# ML estimates for real and hypothetical materials (not simulated directly)

| Compound | Theory | Remark | Formation energy [eV/atom] |
|---|---|---|---|
| amorphous Ga25Si14Se37S24 | ML-r²SCAN+D3 | a learned potential made the glass | -0.56 |
| Ge13.6Sc10.8Ta8.5Al1O66.1 glass | ML-DFT (r2SCAN) | a learned potential made the glass | -2.80 |
| Si12.4Al9.8Sc9.4Y6O62.5 glass | ML-DFT (r2SCAN) | a learned potential made the glass | -3.31 |
| amorphous Si52Y26Al22 oxide | ML-DFT (r2SCAN) | a learned potential made the glass | -3.19 |
| Si29.6Y3Al3La1.5O48.5N14.5 glass | ML-DFT (r2SCAN) | a learned potential made the glass | -2.53 |
| germanium-silicon-selenium-sulfur glass (14 at.% Ge, 15 at.% Si, 52 at.% Se and 19 at.% S) | ML-r²SCAN+D3 | a learned potential made the glass | -0.30 |
| amorphous As25Sb42Si6Se27 | ML-r²SCAN+D3 | a learned potential made the glass | -0.03 |
| silicon-arsenic-sulfur glass (35 at.% Si, 27 at.% As and 38 at.% S) | ML-r²SCAN+D3 | a learned potential made the glass | -0.29 |
| germanium-arsenic-selenium glass (16 at.% Ge, 40 at.% As and 44 at.% Se) | ML-r²SCAN+D3 | a learned potential made the glass | -0.04 |
| Si29.6Sc5.6O58.9N5.8 glass | ML-DFT (r2SCAN) | a learned potential made the glass | -2.81 |
| Si27Mg6.8Y2.2O64 glass | ML-DFT (r2SCAN) | a learned potential made the glass | -2.96 |
| amorphous Se78Al13La9 oxide | ML-DFT (r2SCAN) | a learned potential made the glass | -1.84 |